Estimates, from a fitted model

# ML-estimated static relative permittivity; ML-estimated thermal conductivity λ [W/(m K)]; ML-estimated Debye temperature [kelvin]
YbZrTaO6: 23.2 3.6 450
MnCoBi2O6 (P21/c): 27.8 1.9 320
LaP2H4O7N (P21/c): 7.4 1.6 390
KLa0.8Tm0.2Cr2O8: 9.4 2.6 310
TeH4O5: 7.9 2.5 380
Al3Cd2Na8P7: 13.3 1.8 320
SrTi2HgO6: 311 2.2 430
Ba6Nd7Ta3O24: 26.4 1.3 360
EuBiTeO6: 18.8 3.4 330
PbTiTeO6: 38.0 2.6 350
CaBiZn3GaO7: 14.2 2.2 360
Na4Sb2SO10: 8.6 1.8 400
Ca4SmSn2B3S12: 14.3 1.0 280
CdFe2S4: 13.3 4.0 260
Ba2NiSi2O7: 8.8 2.7 430
Ag2Sr2Te3O12: 9.4 2.5 320